At the ML-r2SCAN+rVV10 level, As2 Ca1 Co1 [P4/nmm] (remark: without LO-TO splitting) shows a top zone-centre optical mode of 285 1/cm. At the ML-HSE06 level, Ca on Nb's site in Ca4Nb2O9 [P-1] (remark: further charges may be stable) shows a (0/-1) acceptor level above the valence band of 1.38 eV. At the ML-r2SCAN+rVV10 level, Al1 Hf5 Se2 Si1 Zn4 [P-62m] shows a plasma frequency of 2.56 eV. At the ML-r2SCAN+rVV10 with HSE06 band edges level, a vanadium-for-gallium substitution in Ag2 Al1 Ga1 Te4 [I-4] (remark: further charges may be stable) shows a (+1/0) donor level above the valence band of 0.01 eV. At the ML-r2SCAN+rVV10 with HSE06 band edges level, a magnesium-for-lanthanum substitution in Ag1 La1 Te2 [P2/m] (remark: further charges may be stable) shows a (0/-1) acceptor level above the valence band of 0.03 eV. According to ML-r²SCAN, the a-Al2O3/crystalline Os3Mo interface (remark: a learned potential made the glass; this method failed a lab check) has an effective gate work function φm,eff of 4.82 eV. According to ML-r²SCAN, albite NaAlSi3O8 has an effective hole mass of 8.5 m₀. According to ML-DD-RSH-CAM, a nitrogen-for-oxygen substitution in Ba2 O6 Se1 Sr1 [R-3] (remark: further charges may be stable) has a (+1/0) donor level above the valence band of 2.66 eV. According to ML-r²SCAN, Cu1 P1 Se1 Si1 [Pca21] has an elastic shear modulus of 45.8 GPa. At the ML-DD-RSH-CAM level, a fluorine-on-cerium antisite in Ce1 Cs3 F7 [Cm] (remark: further charges may be stable) shows a (+1/0) donor level above the valence band of 2.79 eV. At the ML-r²SCAN level, a-As52Sb36S12 (remark: a learned potential made the glass) shows a zero-frequency dielectric constant of 28.9. At the ML-r²SCAN level, the (10-14) surface plane of Co1 Nb2 [P-3m1] shows a work function Φ of 4.11 eV. At the ML-r2SCAN+rVV10 level, a-Mo37Si50N13 (2.065 g/cm3) (remark: a learned potential made the glass) shows a formation energy of -0.03 eV per atom. At the ML-r2SCAN+rVV10 with HSE06 band edges level, the cubic copper(I) chloride (110)/monoclinic alumina(100) heterointerface shows a valence band step from Al2O3 to CuCl of 2.06 eV. According to ML-HSE06 + spin-orbit coupling, AlSb0.625As0.375/In0.875Ga0.125As0.6875P0.3125 (substrate: In0.75Al0.25As(001)) (remark: this method failed a lab check) has a valence band step from In0.875Ga0.125As0.6875P0.3125 to AlAs0.375Sb0.625 of 0.15 eV. At the ML-r2SCAN+rVV10 level, a-In18Ag5Ge11Se66 (remark: a learned potential made the glass) shows a mass density of 5.11 g cm⁻³. At the ML-HSEsol level, Al2 Ba2 Ga1 In1 Se8 [P21] (remark: without LO-TO splitting) shows a top zone-centre optical mode of 409 1/cm. At the ML-r2SCAN+rVV10 with HSE06 band edges level, tetragonal tin(101) on top of high-temperature barium metasilicate (001) (remark: this method failed a lab check) shows an electron barrier height of 2.37 eV. According to ML-r2SCAN with HSE06 band edges, a film of barium on gallium arsenide (100) (remark: this method failed a lab check) has an electron barrier height of 0.48 eV. According to ML-r2SCAN+rVV10, the tetragonal lead titanate (100)/MAX-phase Ti2GaN(0001) interface, fit 3 (remark: this method failed a lab check) has a work of separation of 3.31 J/m². At the ML-r2SCANh level, C32H22Cd2N6O14 [P21] shows a total (electronic + ionic) dielectric constant of 4.52. According to ML-r2SCAN with HSE06 band edges, O on P's site in GaP [F-43m] (remark: further charges may be stable) has a (0/-1) acceptor level above the valence band of 1.58 eV. At the ML-r²SCAN level, Cl1 O3 Sn1 Tb1 [C2/m] shows an effective hole mass of 4.2 m₀. According to ML-r²SCAN, Cu27 Ga4 In8 Li9 [C2/m] has an estimated bandgap of 0.00 eV.